Calculated results with some random noise added

approximate HSE06 gives C substituting for Al next to a missing O atom in α-Al2O3 (remark: C_Al–v_O(-4) can rearrange into a lower defect; C_Al–v_O(-4) may not be converged; C_Al–v_O can rearrange into a lower defect; the host may rearrange around C_Al–v_O(-4); the host may rearrange around C_Al(-3)) a defect-pair binding energy for C_Al(-3) + v_O(-1) → C_Al–v_O(-4) of 1.89 eV.